Neural-network predictions for possibly hypothetical materials.

CrB-type TaB(010)/orthorhombic SrSnO3(001) interface by ML-r2SCAN+rVV10 with HSE06 band edges (remark: this method failed a lab check) -> Φ_Bp 3.70 eV
α-Ta(100)/orthorhombic BaMgF4(010) interface, fit 2 by ML-r2SCAN+rVV10 with HSE06 band edges (remark: this method failed a lab check) -> Φ_Bp 7.76 eV
orthorhombic Co2Si(001)/tetragonal SnO(001) interface by ML-r2SCAN+rVV10 with HSE06 band edges (remark: this method failed a lab check) -> Φ_Bp 0.34 eV
cubic LaMg(110)/cubic CaO(100) interface by ML-r2SCAN+rVV10 with HSE06 band edges (remark: this method failed a lab check) -> Φ_Bp 4.20 eV
trigonal PtSe2(0001)/trigonal La2O2S(0001) interface by ML-r2SCAN+rVV10 with HSE06 band edges (remark: this method failed a lab check) -> Φ_Bp 0.99 eV
hexagonal NbN(10-10)/tetragonal CaHCl(001) interface by ML-r2SCAN+rVV10 with HSE06 band edges (remark: this method failed a lab check) -> Φ_Bp 1.63 eV
B2 TiRe(110)/tetragonal BaMoO4(101) interface, fit 2 by ML-r2SCAN+rVV10 with HSE06 band edges (remark: this method failed a lab check) -> Φ_Bp 4.91 eV
hexagonal Tm(0001)/tetragonal Tb2O2Te(101) interface, fit 4 by ML-r2SCAN+rVV10 with HSE06 band edges (remark: this method failed a lab check; 4f levels left out) -> Φ_Bp 1.80 eV
fcc Ni(100)/rock-salt MgO(100) interface, fit 2 by ML-r2SCAN+rVV10 with HSE06 band edges (remark: this method failed a lab check) -> Φ_Bp 3.46 eV
Pm-3n V3Si(100) on R-3m Ba2NF(10-14) by ML-r2SCAN+rVV10 with HSE06 band edges (remark: this method failed a lab check) -> Φ_Bp 1.64 eV
hexagonal Ru(10-10)/InSe(0001) (P6_3/mmc) interface by ML-r2SCAN+rVV10 with HSE06 band edges (remark: this method failed a lab check) -> Φ_Bp 0.70 eV
B2 TbMg(110)/cubic CaF2(111) interface by ML-r2SCAN+rVV10 with HSE06 band edges (remark: this method failed a lab check; 4f levels left out) -> Φ_Bp 7.56 eV